# Values estimated by a neural network

Task: estimate the ML-r2SCAN and r2SCAN+rVV10 result for monoclinic Ga2 O1 S1 Te1 (space group Cc).
Answer: total (electronic + ionic) dielectric constant 10.6